Surrogate-model predictions

## cubic vanadium dihydride (110) on trigonal magnesium iodide (0001)
surrogate r2SCAN+rVV10 results
remark: this method failed a lab check: work of separation
work of separation: 0.32 J m-2